These calculated values have been blurred a little, so none is exact

We ran approximate HSE06 on the nearest-neighbour configuration of substitutional La on the Hf site and a single H interstitial in polar orthorhombic HfO2 and found that its binding energy (Fermi level at mid-gap) is 0.73 eV.